Predictions of a model fitted to DFT for known or invented materials (not first-principles results):

melt-quenched amorphous Si₀.₅₆Al₀.₃₃La₀.₁₁O₁.₇₈ was studied in an ML model of a learned potential, where its density (d) equals 2.86 g/cm³.
melt-quenched amorphous Ge₁₃S₆Sb₂₇Te₅₄ was studied in an ML model of a learned potential, where its density (d) equals 5.67 g/cm³.
melt-quenched amorphous Si₀.₆₇Y₀.₂₄Al₀.₀₉O₁.₈₃₅ was studied in an ML model of a learned potential, where its density (d) equals 2.96 g/cm³.
melt-quenched amorphous Sr₀.₅Si₀.₃₅Ta₀.₁₅O₁.₅₇₅ was studied in an ML model of a learned potential, where its density (d) equals 4.47 g/cm³.
Within an ML model of a learned potential, amorphous Ti70Si23Ta7 oxide is found to have a density (d) of 3.96 g/cm³.
Within an ML model of a learned potential, amorphous Sb82Al18 oxynitride with 36% N is found to have a density (d) of 4.99 g/cm³.
melt-quenched amorphous SiAlTaOxNy (Si:Al:Ta = 41:37:22, O:N = 63:37) was studied in an ML model of a learned potential, where its density (d) equals 4.25 g/cm³.
melt-quenched amorphous Ga₂₇Se₂₃Te₅₀ was studied in an ML model of a learned potential, where its density (d) equals 5.13 g/cm³.
Within an ML model of a learned potential, amorphous La58Se42 oxynitride with 16% N is found to have a density (d) of 5.30 g/cm³.
melt-quenched amorphous Ga₀.₄₃Al₀.₃₂Sc₀.₁₈Ta₀.₀₇O₁.₅₇ was studied in an ML model of a learned potential, where its density (d) equals 4.21 g/cm³.
Within an ML model of a learned potential, a-As₃₄Ba₅₉Ga₇ is found to have a density (d) of 4.92 g/cm³.
melt-quenched amorphous As₅₆Ga₆Ge₁₁Se₂₄Si₃ was studied in an ML model of a learned potential, where its density (d) equals 4.52 g/cm³.
melt-quenched amorphous Se₀.₇₅Cu₀.₂₅ was studied in an ML model of a learned potential, where its density (d) equals 4.32 g/cm³.
Within an ML model of a learned potential, melt-quenched amorphous SiLaYOxNy (Si:La:Y = 61:30:9, O:N = 73:27) is found to have a density (d) of 4.22 g/cm³.
Within an ML model of a learned potential, melt-quenched amorphous Ga₀.₈₅Y₀.₁₁Ta₀.₀₄O₁.₅₄ is found to have a density (d) of 4.59 g/cm³.
amorphous Si39Ta34Al27 oxynitride with 35% N was studied in an ML model of a learned potential, where its density (d) equals 4.82 g/cm³.
amorphous Si57Sc19Al12La12 oxynitride with 31% N was studied in an ML model of a learned potential, where its density (d) equals 3.46 g/cm³.
Within an ML model of a learned potential, amorphous Sc42Ti34Si16La8 oxide is found to have a density (d) of 4.04 g/cm³.
amorphous Sr51Si49 oxynitride with 35% N was studied in an ML model of a learned potential, where its density (d) equals 3.77 g/cm³.
Within an ML model of a learned potential, melt-quenched amorphous Ge₃₃S₃₉Se₅Si₂₃ is found to have a density (d) of 2.84 g/cm³.
melt-quenched amorphous Si₀.₇₉Y₀.₂₁O₁.₈₉₅ was studied in an ML model of a learned potential, where its density (d) equals 2.77 g/cm³.
Within an ML model of a learned potential, melt-quenched amorphous SiAlSrOxNy (Si:Al:Sr = 51:39:10, O:N = 64:36) is found to have a density (d) of 3.00 g/cm³.
amorphous Si89Ta11 oxynitride with 5% N was studied in an ML model of a learned potential, where its density (d) equals 2.80 g/cm³.
amorphous As39Mg9Se31Te21 was studied in an ML model of a learned potential, where its density (d) equals 4.58 g/cm³.
melt-quenched amorphous Ga₁₂Ge₃₂S₃₇Si₁₉ was studied in an ML model of a learned potential, where its density (d) equals 3.40 g/cm³.
Within an ML model of a learned potential, melt-quenched amorphous Si₀.₇₁Y₀.₁₈Al₀.₁₁O₁.₈₅₅ is found to have a density (d) of 2.76 g/cm³.
Within an ML model of a learned potential, amorphous Te87Al13 oxynitride with 14% N is found to have a density (d) of 4.55 g/cm³.
Within an ML model of a learned potential, melt-quenched amorphous Si₁₉Te₈₁ is found to have a density (d) of 4.91 g/cm³.
melt-quenched amorphous Sc₀.₄₁Si₀.₃Al₀.₂₉O₁.₆₅ was studied in an ML model of a learned potential, where its density (d) equals 3.05 g/cm³.
amorphous Si76Ta17Al7 oxide was studied in an ML model of a learned potential, where its density (d) equals 3.02 g/cm³.
melt-quenched amorphous LaSiOxNy (La:Si = 80:20, O:N = 88:12) was studied in an ML model of a learned potential, where its density (d) equals 5.62 g/cm³.
Within an ML model of a learned potential, amorphous Al46Si45La9 oxynitride with 12% N is found to have a density (d) of 3.07 g/cm³.